Machine-learning estimates, not calculations

## β-gallium sesquioxide (space group C2/m), Fe–F defect pair (Fe$_{\mathrm{Ga}}$–F$_{\mathrm{i}}$)
ML-estimated HSE06 results
remark: shallow levels aren't counted
(0/1+) level relative to the valence band maximum: 0.67 eV

## 4H-carborundum, Sc–Zn defect pair (Sc$_{\mathrm{Si}}$–Zn$_{\mathrm{Si}}$)
ML-HSE06 results
remark: shallow levels aren't counted
(2-/1-) level relative to the valence band maximum: 1 eV

## ferroelectric orthorhombic hafnium(IV) oxide, Sr–Fe defect pair (Sr$_{\mathrm{Hf}}$–Fe$_{\mathrm{i}}$)
ML-estimated HSE06 results
remark: shallow levels aren't counted
(4-/2-) level relative to the valence band maximum: 5.66 eV

## alpha-quartz SiO2 (space group P3221), Ba on Si's site next to interstitial F
surrogate HSE06 results
remark: shallow levels aren't counted
acceptor ionization energy (1-/0): 2.4 eV

## θ-aluminum(III) oxide (space group C2/m), C–Co defect pair (C$_{\mathrm{i}}$–Co$_{\mathrm{i}}$)
estimated HSE06 results
remark: shallow levels aren't counted
(3+/4+) level relative to the valence band maximum: 0.61 eV

## monoclinic zirconium(IV) oxide, In–Si defect pair (In$_{\mathrm{Zr}}$–Si$_{\mathrm{Zr}}$)
ML-HSE06 results
remark: shallow levels aren't counted
(3-/2-) level relative to the valence band maximum: 5.05 eV